Predictions of a model fitted to DFT for materials that may not exist (not calculations):

| crystal | symmetry | functional | shear modulus μ [GPa] |
|---|---|---|---|
| tetragonal Ba15Ag10Sb15I9Br14 | #99 | ML-r2SCAN+rVV10 | 15.2 |